# Estimates from a network trained on simulations for materials that may not exist

crystal; symmetry; system; functional; remark; result
a-ZrO2 with a Re3Pd metal gate, interfacial oxygen 7 nm⁻²; -; -; ML-DFT-r2SCAN; a learned potential made the glass; unrelaxed work of adhesion 2.35 J/m²
interface of In0.125Ga0.875As0.8125P0.1875 with Cd0.6875Zn0.3125S, pseudomorphic on GaAs(001); -; -; ML-HSE06 + SOC; this method failed a lab check; band offset VBM(In0.125Ga0.875As0.8125P0.1875) − VBM(Zn0.3125Cd0.6875S) 1.38 eV
(101)-oriented Rb2BeSnTe4 surface; I-42m, No. 121; from the bulk band edges; ML-r2SCAN+rVV10; -; E_vac − E_VBM 4.54 eV
Li4SrAs2; R-3m; (0001) surface; ML-DFT-r2SCAN; -; r²SCAN ΔE_ads(S) -0.59 eV
melt-quenched amorphous Y–B–P (64 at.% Y, 32 at.% B and 4 at.% P); -; -; ML-DFT-r2SCAN; "a learned potential made the glass; the modulus is about 15% above a fully relaxed glass's"; E 55 GPa
Ba3Rh2SO9; P6_3/mmc, No. 194; -; ML-DFT-r2SCAN; -; modulus of elasticity in shear 47.4 GPa
Y2RhIrAl; Imm2, No. 44; -; ML-DFT-r2SCAN; -; B0 120 GPa
MgZn2TeSe2; P2_1, No. 4; -; ML-r2SCAN+rVV10; -; average electron effective mass 0.166 mₑ
Hf in Ni at 700 K; -; -; ML-DFT-r2SCAN; -; segregation free energy at grain boundaries (ΔF_seg) -0.89 eV
a-SiO2/a-HfO2 heterostructure with a ternary oxide interlayer of 50 cation% Mg and 50 cation% Ti; -; -; ML-DFT-r2SCAN; "a learned potential made the glass; this method failed a lab check; the HfO2 is largely crystalline"; change in threshold voltage -0.180 V
interface of β-Ga1.5In0.5O3 with β-AlGa0.5In0.5O3, pseudomorphic on β-Al0.25Ga1.75O3(010); -; -; an ML model of a dielectric-dependent hybrid + SOC; this method failed a lab check; band offset CBM(β-AlIn0.5Ga0.5O3) − CBM(β-In0.5Ga1.5O3) 0.54 eV
film of tetragonal AlInP2(112) [zincblende (110)] on cubic Tl2PtCl6(111); -; -; ML-r2SCAN+rVV10 with HSE06 band edges; -; band offset VBM(AlInP2) − VBM(Tl2PtCl6) 1.47 eV